Estimates, from a fitted model

Columns: ML-estimated volume per atom [Å³]; ML-estimated highest phonon frequency [cm-1]
Br2C3H4O2, 13.87, 3200
RbLaS2O8, 13.93, 1200
NaZr2LiF11 (sodium zirconium lithium fluoride), 13.72, 650
EuBi2S4Br, 25.4, 300
BaSrBiSe3F, 27.7, 250
Sr2Gd2Ti2Cu2O11, 12.03, 740
Li3CoCl6 (lithium cobalt chloride), 19.70, 370
Cs5CeCd2N12O24, 15.35, 1500